Estimated by a model fitted to DFT

Within surrogate DFT-HSE06, a nearest-neighbor Cd_Al–Sb_Al pair in theta-alumina is found to have a complex binding energy ((Cd_Al–Sb_Al)• from Cd_Al′ + Sb_Al••, positive if bound) of 1.1 eV.